Machine-learning estimates, not calculations

[estimated HSE06] ZnO in P63mc, Mo migration by the interstitial mechanism, wurtzite, charge +2: migration barrier = 1.07 eV
[ML-HSE06] WSe2 in P63/mmc, Cu migration by the interstitial mechanism, bulk 2H, charge +1: migration barrier = 0.48 eV
[ML-predicted r²SCAN] ZnTe in F-43m, Fe migration by the interstitial mechanism, zinc-blende, charge 0: migration barrier = 0.51 eV
[ML-predicted HSE06] gallium nitride, vacancy-assisted diffusion of substitutional manganese on gallium sites, q=-3: migration barrier = 2.12 eV
[ML-predicted r²SCAN] CoSi2 in Fm-3m, Zn migration by the vacancy mechanism, fluorite-type, on Si's site, paired with a vacancy of Si: migration barrier = 1.79 eV
[estimated r²SCAN] silicon carbide in F-43m, No. 216, vacancy-assisted diffusion of substitutional yttrium on silicon sites, 3C, q=0: migration barrier = 5.28 eV
[ML-estimated HSE06] silicon nitride in P63/m, No. 176, titanium hopping between interstitial positions, β-phase, q=+1: migration barrier = 0.95 eV
[estimated r²SCAN] aluminum nitride, titanium hopping between interstitial positions, q=+3: migration barrier = 1.97 eV
[ML-predicted r²SCAN] yttrium oxyfluoride in R-3m, No. 166, vanadium hopping between interstitial positions, rhombohedral, q=+2: migration barrier = 1.9 eV
[surrogate HSE06] tungsten disulfide in P63/mmc, No. 194, arsenic hopping between interstitial positions, bulk 2H, q=+3: migration barrier = 1.3 eV
[ML-estimated r²SCAN] titanium nitride, vacancy-assisted diffusion of substitutional zirconium on nitrogen sites: migration barrier = 3.75 eV
[ML-predicted r²SCAN] hafnium oxide in Pca21, No. 29, vacancy-assisted diffusion of substitutional boron on hafnium sites, polar orthorhombic, q=-5: migration barrier = 1.83 eV
[surrogate r²SCAN] germanium, vacancy-assisted diffusion of substitutional oxygen on germanium sites, q=+1: migration barrier = 2.54 eV
[surrogate HSE06] cuprous oxide in Pn-3m, No. 224, manganese hopping between interstitial positions, cuprite, q=0: migration barrier = 0.55 eV
[ML-HSE06] yttrium fluoride in Pnma, No. 62, nitrogen hopping between interstitial positions, orthorhombic, q=+3: migration barrier = 1.21 eV
[estimated HSE06] ZrO2 in P42/nmc, Ti migration by the interstitial mechanism, tetragonal, charge +4: migration barrier = 2.51 eV